Rough figures, taken from calculations and perturbed at random.

Going by approximate DFT-r2SCAN, the upper-bound migration barrier for 3D percolation for H migration by the interstitial mechanism in LiTaO3 (R3c, rhombohedral, charge +1) should be about 1.2 eV.
In this work, the upper-bound migration barrier for 3D percolation for Sr migration by the vacancy mechanism in TiO2 (I41/amd, anatase, on Ti's site, paired with a vacancy of Ti, charge -6) (remark: The guest and the vacancy have formal charges of one sign, so they may repel, and be kept together only by the definition) at the approximate DFT-r2SCAN level is 2.0 eV.
Here the upper-bound migration barrier for 3D percolation for V_Al-mediated Zn_Al diffusion in θ-aluminum oxide (-4 charge state) (remark: The guest and the vacancy have formal charges of one sign, so they may repel, and be kept together only by the definition) is given by approximate DFT-r2SCAN as 2.4 eV.
If you need the upper-bound migration barrier for 3D percolation for Be interstitial migration in β-gallium(III) oxide (+2 charge state), approximate DFT-r2SCAN gives 1.4 eV.
For a system consisting of K interstitial migration in wurtzite beryllia (+1 charge state), the approximate DFT-r2SCAN upper-bound migration barrier for 3D percolation is about 1.35 eV.
The approximate DFT-r2SCAN functional places the upper-bound migration barrier for 3D percolation for V_Hf-mediated Sr_Hf diffusion in polar orthorhombic hafnia (-6 charge state) at about 4.0 eV.
The value we adopt for the approximate DFT-r2SCAN upper-bound migration barrier for 3D percolation of Na interstitial migration in α-quartz germania (+1 charge state) (remark: 1 of the search's elastic bands or relaxations gave no result, which could hide a lower path) is about 1.77 eV.
If you need the upper-bound migration barrier for 3D percolation for Ge interstitial migration in rock-salt magnesia (neutral), approximate DFT-r2SCAN gives about 0.53 eV.
Within approximate DFT-r2SCAN, the upper bound to the energy barrier for 2D migration in the (0 1 0) plane for Br migration by the interstitial mechanism in HfZrO4 (Pc, ordered ferroelectric, charge -1) (remark: In r2SCAN a form with the displaced host atom further from the guest, or the host further rearranged, lies up to 0.6 eV below the lowest compact form) comes to about 1.9 eV.
In approximate DFT-r2SCAN, the upper-bound migration barrier for 3D percolation associated with V_Ga-mediated Fe_Ga diffusion in wurtzite gallium(III) nitride (-3 charge state, unpaired electrons: 5) is 2.3 eV.
As for C migration by the interstitial mechanism in HfSiO4 (I41/amd, zircon-type, charge -2), the upper-bound migration barrier for 3D percolation with approximate DFT-r2SCAN comes out at 1.46 eV.
Using approximate DFT-r2SCAN, we find that the upper-bound migration barrier for 3D percolation for Be interstitial migration in tetragonal stannous oxide (+2 charge state) is about 1.9 eV.
In approximate DFT-r2SCAN, the upper-bound migration barrier for 3D percolation associated with Pd interstitial migration in rhombohedral lithium tantalate (neutral) (remark: In r2SCAN a form with the displaced host atom further from the guest, or the host further rearranged, lies up to 0.4 eV below the lowest compact form) is 0.1 eV.
The value we adopt for the approximate DFT-r2SCAN upper-bound migration barrier for 3D percolation of Ni interstitial migration in α-quartz germania (+2 charge state, unpaired electrons: 2) is about 1.38 eV.
